Values estimated by a neural network for known or invented materials:

| formula | symmetry | theory | predicted min. direct gap [eV] |
|---|---|---|---|
| Hg3Ag6As4S12 | R3 | ML-r²SCAN | 1.2 |
| Cs2TaAgRuSF12 | Pmma | ML-HSE | 2.7 |
| InLaK2Br6 | P21/c | ML-HSE | 3.9 |
| N4Se3 | Pnma | ML-HSE06+D3 | 2.6 |